Estimates for ideal, clean interfaces

Compound	Functional	Remark	Work of separation [J/m²]
cubic ScSb(100)/tetragonal NbPd3(001)	ML-r2SCAN+rVV10	-	2.5
cubic PdCu3(111)/face-centered cubic Ni(110)	ML-r2SCAN+rVV10	-	3.5
hexagonal WC(10-10)/orthorhombic TaNi3(010)	ML-r2SCAN+rVV10	-	4.8
TaN(11-20) [P-6m2]/β-CdUO4(010)	ML-r2SCAN+rVV10	this method failed a lab check: work of separation	2.2
hexagonal Ti(0001)/cubic ScPt(111)	ML-r2SCAN+rVV10	-	3.8
film of V(110) on TiAl-terminated antiperovskite-structured Ti3AlN(111)	ML-r2SCAN+rVV10	this method has passed no lab check, and failed one on pairs that react	4.9
Fm-3m Th(110) on Fm-3m Ir(111)	ML-r2SCAN+rVV10	-	4.7
orthorhombic CuTe(001)/CsCl-type NdCd(100)	ML-r2SCAN+rVV10	-	1.9
perovskite KTaO3(110)/orthorhombic CaCl2(100)	ML-r2SCAN+rVV10	-	0.6
bcc Nb(110)/hexagonal LaZn5(10-10)	ML-r2SCAN+rVV10	-	3.1
fcc Pt(100)/orthorhombic Ni2Ge(101)	ML-r2SCAN+rVV10	-	4
hexagonal Ta2AlC(0001)/fcc Pt(111)	ML-r2SCAN+rVV10	-	6.4
orthorhombic VB(010)/pyrite-type PdSb2(100)	ML-r2SCAN+rVV10	-	3
tetragonal Ir3Si(110)/hexagonal Ti(0001)	ML-r2SCAN+rVV10	-	6.7
hexagonal LaGa2(0001)/cubic AlSb(111)B	ML-r2SCAN+rVV10	this method failed a lab check: work of separation	2.2
orthorhombic BaH2(001)/cubic Ge(111)	ML-r2SCAN+rVV10	-	1.3
fcc Pt(100)/hexagonal CuScO2(11-20)	ML-r2SCAN+rVV10	this method failed a lab check: work of separation	1.7
TaN(10-10) [P-62m]/SiO2(101) [I-42d]	ML-r2SCAN+rVV10	this method failed a lab check: work of separation	2.9
P63/mcm Zr5Al3C(10-11) on R-3m RbNdS2(10-14)	ML-r2SCAN+rVV10	this method failed a lab check: work of separation	1.2
tetragonal GeO2(101)/SiC(110) [F-43m]	ML-r2SCAN+rVV10	-	3.2
cubic ZnGa2O4(111)/layered LiNbO2(0001)	ML-r2SCAN+rVV10	-	2.9
cubic ZrO2(111)/cubic CaSe(100)	ML-r2SCAN+rVV10	-	0.6
orthorhombic Pt2Ge3(201)/half-Heusler LiZnN(100)	ML-r2SCAN+rVV10	this method failed a lab check: work of separation	2
L12 ThRh3(110)/TaN(10-10) [P-62m]	ML-r2SCAN+rVV10	-	4.4